formula & space group & method & birefringence \\
\hline
Li$_2$ZnTiO$_4$ & I-42m & ML-DFT (r2SCAN) & 0.052 \\
CuNSeS & I2$_1$2$_1$2$_1$ & ML-hybrid DFT (HSE06) & 0.628 \\
Cu$_2$Th$_3$S$_7$ & P2$_1$/c & ML-DFT (r2SCAN) & 0.077 \\
Pd$_3$V$_2$S$_8$ & P-3m1 & ML-r2SCAN and r2SCAN+rVV10 & 0.280 \\
Ca$_2$CuSi$_2$P$_9$ & C2/m & ML-DFT (r2SCAN) & 0.165 \\
NaSm$_3$PbS$_7$ & P6$_3$ & ML-DFT (r2SCAN) & 0.023 \\
NaCdBrCl$_4$ & Pnma & ML-HSEsol, of the electrons alone, at long wavelengths & 0.299 \\
ZnV$_2$O$_6$ & P-31m & ML-HSE06, on the structure from r2SCAN+U, of the electrons alone, at long wavelengths & 0.620 \\